- Zn (0001)/monolayer MoTe₂: ML-r2SCAN+rVV10 unrelaxed W_sep 0.47 J/m2
- PtTe/monolayer ZrS₂: ML-r2SCAN+rVV10 unrelaxed W_sep 0.29 J/m2
- Pd (110)/monolayer PtS₂: ML-r2SCAN+rVV10 unrelaxed W_sep 1.86 J/m2
- monolayer phosphorene on Sb(0001): ML-r2SCAN+rVV10 unrelaxed W_sep 0.31 J/m2
- Pt (111)/monolayer GaS: ML-r2SCAN+rVV10 unrelaxed W_sep 0.82 J/m2
- monolayer WSi2N4 on Sn(101): ML-r2SCAN+rVV10 unrelaxed W_sep 0.29 J/m2
- Cu₃Au (111)/monolayer arsenene: ML-r2SCAN+rVV10 unrelaxed W_sep 1.07 J/m2
- Tl (101̄0)/monolayer PbI₂: ML-r2SCAN+rVV10 unrelaxed W_sep 0.25 J/m2
- TaC (100)/monolayer MoSe₂: ML-r2SCAN+rVV10 unrelaxed W_sep 0.72 J/m2
- Zn (101̄0)/monolayer PtS₂: ML-r2SCAN+rVV10 unrelaxed W_sep 0.51 J/m2
- Pt (110)/monolayer BiOBr: ML-r2SCAN+rVV10 unrelaxed W_sep 0.72 J/m2
- Co (0001)/monolayer α-In₂Se₃ (octahedral In down): ML-r2SCAN+rVV10 unrelaxed W_sep 2.21 J/m2
- Pd (110)/monolayer MoS₂: ML-r2SCAN+rVV10 unrelaxed W_sep 1.66 J/m2
- monolayer InSe on Re(10-10): ML-r2SCAN+rVV10 unrelaxed W_sep 4.04 J/m2
- Bi (0001)/monolayer PdS₂: ML-r2SCAN+rVV10 unrelaxed W_sep 0.35 J/m2
- monolayer arsenene on Ca2N: ML-r2SCAN+rVV10 unrelaxed W_sep 1.72 J/m2
- ZrN (100)/monolayer GaTe: ML-r2SCAN+rVV10 unrelaxed W_sep 1.00 J/m2
- monolayer BiOBr on PtTe2: ML-r2SCAN+rVV10 unrelaxed W_sep 0.22 J/m2
- AuAl₂ (111)/monolayer MoS₂: ML-r2SCAN+rVV10 unrelaxed W_sep 0.72 J/m2
- Rh (110)/monolayer α-In₂Se₃ (tetrahedral In down): ML-r2SCAN+rVV10 unrelaxed W_sep 2.82 J/m2
- CoSi₂ (111)/monolayer GaTe: ML-r2SCAN+rVV10 unrelaxed W_sep 0.33 J/m2
- Pb (111)/monolayer Bi₂Se₃: ML-r2SCAN+rVV10 unrelaxed W_sep 0.45 J/m2
- monolayer SnO on In(101): ML-r2SCAN+rVV10 unrelaxed W_sep 0.37 J/m2
- IrO₂ (110)/monolayer arsenene: ML-r2SCAN+rVV10 unrelaxed W_sep 2.10 J/m2
- Sb (0001)/monolayer SnO: ML-r2SCAN+rVV10 unrelaxed W_sep 0.24 J/m2
- monolayer MoSSe (S side down) on ZrSiS: ML-r2SCAN+rVV10 unrelaxed W_sep 0.31 J/m2
- NbC (100)/monolayer SnS: ML-r2SCAN+rVV10 unrelaxed W_sep 0.76 J/m2
- Ru (112̄0)/monolayer Bi₂Te₃: ML-r2SCAN+rVV10 unrelaxed W_sep 4.07 J/m2
- 1T-TaSe₂/monolayer PbI₂: ML-r2SCAN+rVV10 unrelaxed W_sep 0.21 J/m2
- Mo (111)/monolayer Sb₂Te₃: ML-r2SCAN+rVV10 unrelaxed W_sep 3.24 J/m2
- Sc (0001)/monolayer h-BN: ML-r2SCAN+rVV10 unrelaxed W_sep 1.52 J/m2
- ZrSiTe/monolayer BiOI: ML-r2SCAN+rVV10 unrelaxed W_sep 0.22 J/m2